| Formula | Space group | System | Method | Remark | Result |
|---|---|---|---|---|---|
| Ge3Si | P-4m2 | N on Si's site | an ML model of the study of a defect (r2SCAN, against HSE06's band edges) | further charges may be stable | E$_{form}$ (mid-gap Fermi level, growth conditions favoring the defect) 3.48 eV |
| Rb$_{2}$Ge$_{2}$Se$_{5}$ | P$\bar{4}$3m | $\mathrm{H_{i}}$ center | an ML model of the study of a defect (r2SCAN+rVV10, against HSE06's band edges) | further charges may be stable | E$_{form}$ (mid-gap Fermi level, growth conditions favoring the defect) 1.46 eV |
| ordered Cd$_{0.5}$Zn$_{0.5}$Se | Pmn2$_{1}$ | $\mathrm{Na_{Zn}}$ center, growth conditions giving the lowest defect formation energy | ML-r2SCAN+rVV10 with HSE06 band edges | further charges may be stable | midgap formation energy 0.36 eV |
| ordered Ga$_{0.25}$Al$_{0.75}$As | P$\bar{4}$3m | $\mathrm{Mg_{Al}}$ center, growth conditions giving the lowest defect formation energy | ML-r2SCAN with HSE06 band edges | further charges may be stable | midgap formation energy 0.37 eV |
| beta-BeO | - | $\mathrm{F_{O}}$ center, growth conditions giving the lowest defect formation energy | ML-r2SCAN with HSE06 band edges | further charges may be stable | midgap formation energy 0.56 eV |
| triclinic BiNbO$_{4}$ | - | $\mathrm{Cl_{O}}$ center, growth conditions giving the lowest defect formation energy | ML-r2SCAN with HSE06 band edges | further charges may be stable | midgap formation energy 1.28 eV |
| Ba$_{6}$La$_{3}$YSb$_{8}$ | P2/c | $\mathrm{Sn_{Sb}}$ center, growth conditions giving the lowest defect formation energy | ML-r2SCAN with HSE06 band edges | further charges may be stable | midgap formation energy 0.42 eV |
| As2Te2Se | R-3m | interstitial Al | an ML model of the study of a defect (r2SCAN+rVV10, against HSE06's band edges) | further charges may be stable | E$_{form}$ (mid-gap Fermi level, growth conditions favoring the defect) 1.83 eV |
| LiPtRhO$_{4}$ | P4$_{1}$22 | $\mathrm{F_{O}}$ center | an ML model of the study of a defect (r2SCAN, against HSE06's band edges) | further charges may be stable | E$_{form}$ (mid-gap Fermi level, growth conditions favoring the defect) 1.66 eV |
| BaAg$_{2}$GeS$_{4}$ | I$\bar{4}$2m | $\mathrm{Al_{Ge}}$ center, growth conditions giving the lowest defect formation energy | ML-r2SCAN+rVV10 with HSE06 band edges | further charges may be stable | midgap formation energy -0.43 eV |
| Zr3SiO8 | I-42m | interstitial H | an ML model of the study of a defect (r2SCAN, against HSE06's band edges) | further charges may be stable | E$_{form}$ (mid-gap Fermi level, growth conditions favoring the defect) 1.09 eV |
| MgS | F-43m | Zn on Mg's site, in the growth that favours it most | ML-r2SCAN with HSE06 band edges | further charges may be stable | midgap formation energy 0.13 eV |